Surrogate-model predictions

[estimated HSE06] monoclinic HfO2, nearest-neighbor pair of substitutional Se on the O sublattice and a Lu atom occupying a Hf site: binding energy when E_F lies at the host's own trapped hole's level = 1.38 eV